# A fitted model's guesses for possibly hypothetical materials (not calculations)

SnMnSmF₇ [C2/c, monoclinic] / ML-r2SCAN+U and HSE06 / maximum polar LO phonon wavenumber 502 cm-1
Al₆S₃N₄O₈ [Fd3̄m, cubic] / ML-r²SCAN / maximum polar LO phonon wavenumber 1064 cm-1
SrAg₂MgV₂O₈ [P3̄, trigonal] / ML-r²SCAN / maximum polar LO phonon wavenumber 928 cm-1
SbO₂H₅Cl₆ [C2/c, monoclinic] / ML-r²SCAN / maximum polar LO phonon wavenumber 3620 cm-1
FrFe₃(TeO₃)₂F₆ [P3̄m1, trigonal] / ML-r2SCAN+U and HSE06 / maximum polar LO phonon wavenumber 822 cm-1
SrMg2Si2B6O16 [P-1] / ML-r²SCAN / maximum polar LO phonon wavenumber 1512 cm-1
CdGa₂Te₃Se [P1, triclinic] / ML-r2SCAN and r2SCAN+rVV10 / maximum polar LO phonon wavenumber 244 cm-1
Rb2PtSe2 [Immm] / ML-r2SCAN and r2SCAN+rVV10 / maximum polar LO phonon wavenumber 227 cm-1